Approximate values: calculated results with some random noise added.

Note that the approximate r²SCAN E(1+/2+) - E_VBM for Y on Hf's site next to Y on Zr's site in HfZrO4 (Pc, an ordered alloy) (remark: the host may rearrange around Y_Hf–Y_Zr(+2); the host may rearrange around Y_Hf–Y_Zr(+1)) is -0.41 eV.
The approximate r²SCAN result for the E(3-/2-) - E_VBM of the sodium–vacancy complex (Na_Zn–V_Zn) in wurtzite ZnO (P63mc) is 0.8 eV.
Approximate r²SCAN predicts the E(4-/3-) - E_VBM for a calcium divacancy (V_Ca–V_Ca) in fluorite CaF2 (remark: v_Ca–v_Ca(-3) may not be converged; v_Ca–v_Ca(-4) may not be converged) to be 2.76 eV.
The short answer is that the approximate r²SCAN E(1-/0) - E_VBM for B on Si's site in HfSiO4 (I41/amd) is 0.74 eV.
For P on Si's site next to interstitial H in HfSiO4 (I41/amd), approximate HSE gives the E(2-/0) - E_VBM as about 6.05 eV.
For the E(1-/0) - E_VBM for the magnesium–vacancy complex (Mg_Si–V_O) in low quartz (SiO2), the approximate HSE value is 5.12 eV.
We consider the carbon–fluorine complex (C_O–F_i) in baddeleyite (ZrO2) (remark: C_O–F_i(+3) can rearrange into a lower defect; C_O–F_i(+2) can rearrange into a lower defect; C_O–F_i can rearrange into a lower defect), for which the approximate HSE E(2+/3+) - E_VBM is about 2.89 eV.
Property: E(2-/0) - E_VBM; system: the strontium–hydrogen complex (Sr_La–H_i) in A-type La2O3; approximate HSE value: about 3.06 eV.
Within approximate HSE, the E(2-/1-) - E_VBM for the silver–sodium complex (Ag_Zn–Na_Zn) in zinc-blende ZnS (F-43m) comes to 0.83 eV.
